| compound | theory | remark | zero-frequency dielectric constant |
|---|---|---|---|
| melt-quenched amorphous Si0.418B0.22N0.363:H (9 at.% H, 2.765 g/cm3) | ML-r2SCAN | a learned potential made the glass | 12.5 |
| melt-quenched amorphous Si-Ti-Al-O (cation ratio Si:Ti:Al = 63:20:17) | ML-r2SCAN | a learned potential made the glass | 5.79 |
| melt-quenched amorphous Si16.8La11.5Ta7.5O53.3N10.9 | ML-r2SCAN | a learned potential made the glass | 14.2 |
| melt-quenched amorphous gallium-antimony-selenium (23 at.% Ga, 49 at.% Sb and 28 at.% Se) | ML-r2SCAN | a learned potential made the glass | 28.1 |
| melt-quenched amorphous In-Zn-Al-O (cation ratio In:Zn:Al = 38:37:25) | ML-r2SCAN | a learned potential made the glass | 13.0 |
| melt-quenched amorphous Ta/Ba-doped TiO2 (11 cation % Ta and 5 cation % Ba) | ML-r2SCAN | a learned potential made the glass | 29.1 |
| melt-quenched amorphous Al-Si-B-P-O (cation ratio Al:Si:B:P = 62:15:12:11) | ML-r2SCAN | a learned potential made the glass | 6.19 |
| melt-quenched amorphous arsenic-tellurium-selenium (21 at.% As, 37 at.% Te and 42 at.% Se) | ML-r2SCAN | a learned potential made the glass | 20.1 |
| amorphous B58Ti30Pb12 oxide | ML-r2SCAN | a learned potential made the glass | 11.4 |
| melt-quenched amorphous Al-Ta-La-O (cation ratio Al:Ta:La = 62:24:14) | ML-r2SCAN | a learned potential made the glass | 13.4 |
| amorphous Si80Mo20 oxide | ML-r2SCAN | a learned potential made the glass | 4.81 |
| melt-quenched amorphous Sc-Si-O (cation ratio Sc:Si = 60:40) | ML-r2SCAN | a learned potential made the glass | 11.6 |
| melt-quenched amorphous Ti-Al-Zr-W-O (cation ratio Ti:Al:Zr:W = 58:31:6:5) | ML-r2SCAN | a learned potential made the glass | 20.6 |
| melt-quenched amorphous Ti-Zr-Sr-Ta-O (cation ratio Ti:Zr:Sr:Ta = 61:17:12:10) | ML-r2SCAN | a learned potential made the glass | 25.1 |
| melt-quenched amorphous Sc-Y-Hf-O (cation ratio Sc:Y:Hf = 51:30:19) | ML-r2SCAN | a learned potential made the glass | 20.0 |
| melt-quenched amorphous Sn/Si-doped ZnO (9 cation % Sn and 9 cation % Si) | ML-r2SCAN | a learned potential made the glass | 12.1 |
| melt-quenched amorphous Si-Pb-O (cation ratio Si:Pb = 75:25) | ML-r2SCAN | a learned potential made the glass | 6.96 |
| melt-quenched amorphous Hf-Si-B-K-O (cation ratio Hf:Si:B:K = 35:30:28:7) | ML-r2SCAN | a learned potential made the glass | 7.9 |
| melt-quenched amorphous Al-Zn-Ta-O (cation ratio Al:Zn:Ta = 70:18:12) | ML-r2SCAN | a learned potential made the glass | 10.6 |
| melt-quenched amorphous tin-germanium-selenium (21 at.% Sn, 40 at.% Ge and 39 at.% Se) | ML-r2SCAN | a learned potential made the glass | 31.1 |
| melt-quenched amorphous Al-Hf-Ta-O (cation ratio Al:Hf:Ta = 42:34:24) | ML-r2SCAN | a learned potential made the glass | 14.5 |
| amorphous Nb61Mo39 oxide | ML-r2SCAN | a learned potential made the glass | 19.2 |
| melt-quenched amorphous Al-Si-B-O (cation ratio Al:Si:B = 66:22:12) | ML-r2SCAN | a learned potential made the glass | 6.71 |
| melt-quenched amorphous (Ge0.71Si0.29)O2 | ML-r2SCAN | a learned potential made the glass | 5.00 |